Surrogate-model predictions for real and hypothetical materials (not simulated directly)

[ML-r²SCAN+U and HSE06] MnW₂O₅ [Pbcn, orthorhombic]: birefringence = 0.263
[ML-HSE] NbCl₃ [P2/m, monoclinic]: birefringence = 0.755
[ML-HSE] BaCu(UO₄)₂ [P1, triclinic]: birefringence = 0.183
[ML-r²SCAN+U and HSE06] As₅O₆ [C2/m, monoclinic]: birefringence = 0.307
[ML-r²SCAN and r²SCAN+rVV10] Cs₂AcBiSe₄ [P1, triclinic]: birefringence = 0.374
[ML-r²SCAN] BaSrTa2O7 [Immm]: birefringence = 0.080
[ML-r²SCAN] In₂Hf₂O₇ [Fd-3m, cubic]: birefringence = 0.000
[ML-HSE] Rb₃Na₆Al₂InO₉ [Cmc2₁, orthorhombic]: birefringence = 0.012